Estimates, from a fitted model

compound | ML-estimated formation energy [eV/at.]
Co(ClO3)2 (P2_1): -0.33
europium oxide fluoride (EuOF): -3.81
Sm3AlS6: -2.13
CsFe(SO4)2: -1.78
Sr2GaI7: -1.40
Gd5Ir3 (P63/mcm): -0.68
InTe3F15: -2.20
Co3SiAu3O10: -1.13
LaSbCu4: -0.37
GeBSBrCl2: -0.73
CoBrO: -0.91
Y0.97Tb0.03B6: -0.45
KMgVH12O10: -1.46
CrPt12F16: -1.05
O7H5: -0.28
BiTeF: -1.13
K2NaNdCl6: -2.41
cobalt tribromide (CoBr3): -0.59
NaI2: -0.93
cobalt(I) chloride (CoCl): -0.71
CaOsF6 (R-3): -2.69
Ag2Pt3: 0.00
CuH6CrO7 (Cc): -1.13
lutetium oxide fluoride (LuOF): -4.18